Predictions of a model fitted to DFT for known or invented materials (not simulated directly)

Sc15Zr22C28N [Pmma], (1 1 1) surface plane / ML-RPBE / ΔE_OH* (RPBE): -2.07 eV
ThIr3B2 [P6/mmm], (11-21) surface / an ML model of the study of adsorption in HSE06 (starting from r2SCAN's structures) / energy of oxygen adsorption with the Heyd–Scuseria–Ernzerhof (HSE06) functional: -1.61 eV
ZrSi [Pnma], (2 1 0) surface plane / ML-BEEF-vdW, on RPBE's structures / ΔE_OH* (BEEF-vdW): -1.10 eV
LiMgCr3VO8 [R3m], (10-11) surface / an ML model of the study of adsorption in HSE06+D4 (starting from r2SCAN's structures) / ΔE_ads(H2O) at the HSE06-D4 level: -1.30 eV
ScZr2Y3Si3 [Pca21], (0 1 0) surface plane / ML-RPBE / O adsorption energy (RPBE): -2.59 eV
TiGa2Al [I-4m2], (112) surface / an ML model of the study of adsorption in HSE06+D4 (starting from r2SCAN+rVV10's structures) / S adsorption energy (HSE06+D4): -2.15 eV
Pt3Fe15Ga8Nb22 [P4mm], (0 0 1) surface plane / ML-DFT (r2SCAN) / r2SCAN-calculated fluorine adsorption energy ΔE_F: -1.00 eV
SnCu8Co3O16 [P-1], (0 0 1) surface plane / ML-RPBE / ΔE_OH* (RPBE): 1.15 eV